Machine-learned estimates follow: all values approximate what the named method would give, and none is a calculation or measurement. Some random noise has been added.

ML-estimated r²SCAN relaxed interfacial work of separation for the RuAl (110)-on-IrO2 (110) (rutile type) interface carrying 13.3 atoms/nm² of N (remark: not checked against measurements): about 2.0 J m-2.
ML-estimated HSE predicts the association energy (energy cost of separating the pair) for neutral pair from neutral constituents for the complex formed by a N monovacancy and Ru replacing Al in AlN (aluminum nitride) to be 2.1 eV.
When an interstitial Sc atom at the boundary between Si (001) and a film of RuO2 (remark: an idealized interface) is treated with ML-estimated r²SCAN, the interfacial segregation energy (energy at the preferred interface site, taking the semiconductor interior as zero) is -4.00 eV.
Within the ML-estimated HSE approximation, the binding energy E_b for neutral defects (energy released on pairing) for a complex of a sodium substitutional on lanthanum and an aluminum interstitial defect (Na_La–Al_i) in A-La2O3 takes the value about 6.7 eV.
Question: For a pair made of interstitial Mn and interstitial Ag in zinc-blende SiGe (F$\bar{4}$3m, cubic, alloy in an ordered configuration), what is the binding energy (positive if they attract) (between neutral defects) in ML-estimated HSE? Answer: about 0.5 eV.
Note that the ML-estimated HSE binding energy (positive if they attract) (between neutral defects) for a complex of fluorine substituting for silicon and an interstitial zinc atom in zinc blende Si0.5Ge0.5 (F-43m, ordered alloy phase) is 3.5 eV.
For the Ni (001)/Mg-terminated KMgF3 (001) (cubic perovskite type) junction incorporating C at 11.5 atoms per nm² (remark: not checked against measurements), the relaxed interfacial work of separation expected from ML-estimated r²SCAN is 0.5 J m-2.
ML-estimated r²SCAN work of separation (relaxed separated slabs minus the joined interface, per unit area, with the impurity on its preferred side) for the Re (0001)/Mo2C (111) (ζ-Fe2N type) boundary decorated with 6.1 atoms/nm² of H (remark: not checked against measurements): 2.89 J m-2.
